A fitted model's guesses for real and hypothetical materials (not first-principles results):

[ML-r2SCAN+rVV10 with HSE06 band edges] KF(100) [Fm-3m]/Sr2B2O5(101) [P21/c] heterojunction: E_c(KF) - E_c(Sr2B2O5) = -0.08 eV
[ML-r2SCAN meta-GGA] orthorhombic Sr-Cu-Ga compound SrCuGa (Pnma): ρ × λ (best axis) = 18.6 ×10⁻¹⁶ Ω m²
[ML-r2SCAN+rVV10] Li2S(110) [Fm-3m]/RbTbS2(10-14) [R-3m] stack, lattice match 2: closest atomic contact across the interface = 2.46 angstrom
[ML-r2SCAN+rVV10] a-B0.69Hf0.31O1.655 (remark: a learned potential made the glass): mean cation coordination number = 4.17
[ML-r2SCAN meta-GGA] Y4Mn2Cu3C3 (C2/c): resistivity–mean free path product (ρλ) = 36.7 ×10⁻¹⁶ Ω m²
[ML-r2SCAN+rVV10 and r2SCAN] HgAl2Se4 (I-4): longitudinal piezoelectric d constant maximised over direction = 5.4 pC/N
[ML-r2SCAN meta-GGA] trigonal CPrRu2Si (P-31m): ε_2 at 2 eV excluding the intraband (Drude) term = 17.9
[ML-r2SCAN meta-GGA] cubic Hf-Ti-Zn-Au compound HfTi2Zn6Au5 (F-43m): predicted energy gap including spin-orbit interaction = 0.00 eV
[ML-r2SCAN meta-GGA] orthorhombic V-Mn-Mo compound V6MnMo5 (Immm): square root of the mean-square Fermi velocity = 5.14 ×10⁵ m/s
[ML-r2SCAN meta-GGA] orthorhombic lanthanum palladium germanide La2Pd8Ge (Amm2): electronic DOS at the Fermi energy = 0.385 per eV per atom
[ML-r2SCAN shifted to the HSE06 gap+SOC] tetragonal barium calcium tantalum oxide BaCa4Ta4O15 (I4/mmm): refractive index in the long-wavelength limit = 2.02
[ML-r2SCAN+rVV10] triclinic Ga3K5Rb2S2Se9 (P1): cohesive energy per atom = 3.25 eV per atom
[ML-r2SCAN meta-GGA] Mn3Os (Pmm2): cohesive energy per atom = 4.50 eV per atom
[ML-r2SCAN shifted to the HSE06 gap] orthorhombic platinum gadolinium oxide PtGd3O6 (Immm): predicted absorption onset relative to the band gap = 0.126 eV
[ML-r2SCAN meta-GGA] orthorhombic praseodymium copper indium sulfide Pr2CuInS5 (Cmc21): ν = 0.297
[ML-r2SCAN meta-GGA] monoclinic H6Li2O6Ti (P21/c): splitting between the lowest and second-lowest conduction bands = 0.00 eV